VRh₃/ZnTe(110) by ML-r2SCAN with HSE06 band edges (remark: this method failed a lab check) => electron barrier 1.1 eV
Nb₄N₅/H-terminated diamond(111) by ML-r2SCAN with HSE06 band edges (remark: this method failed a lab check) => electron barrier 4.4 eV
TiTe/Ge(111) by ML-r2SCAN with HSE06 band edges (remark: this method failed a lab check) => electron barrier 0.5 eV
Hf₂Ga₃/Si(111) by ML-r2SCAN with HSE06 band edges (remark: this method failed a lab check) => electron barrier 0.4 eV